Estimates, from a fitted model

For each compound: ML-estimated volume per atom [Å³]; ML-estimated formation enthalpy [eV/at.]
Rb$_{3}$Mn$_{2}$I$_{7}$ is 42 -1.25
Ba$_{2}$CeRuO$_{6}$ is 15.0 -2.79
La$_{2}$MnNi$_{0.9}$Fe$_{0.1}$O$_{6}$Pb$_{0.1}$ is 11.7 -2.80
RbCoB4O6F3 is 11.7 -2.63
C$_{6}$BrN$_{2}$Cl$_{5}$O$_{2}$ is 18.6 -0.17
Mo$_{3}$N$_{4}$ is 10.2 -0.44
Na$_{0.92}$Dy$_{0.08}$LiS is 18.2 -1.42
K$_{4}$HgW$_{3}$O is 27 -0.26
Ca$_{5}$H$_{7}$La$_{2}$C$_{4}$O$_{14}$ is 12.0 -2.19
Hf$_{5}$Si$_{3.85}$C$_{0.15}$ is 17.4 -0.88
CrGe$_{2}$Hg$_{3}$O$_{8}$ is 14.5 -1.45
CaLaTeO is 24 -2.64
Al$_{0.54}$Ga$_{0.46}$As is 23 -0.52
I$_{4}$N$_{5}$ is 27 0.53
NaLiCrH$_{2}$O$_{5}$ is 11.6 -1.68
Sc2Si6Ni21 is 11.6 -0.51